AlNbO4 in Pbcn; ML-r²SCAN + spin-orbit coupling; coefficient α of the linear-in-k spin splitting in the conduction band: 0.0000 eV Å